Estimated by a model fitted to DFT

With ML-estimated r2SCAN+rVV10, we obtain for Pm-3m AuZn(110) on top of I4/mcm W5Si3(100) a work of separation of 2.55 J m-2.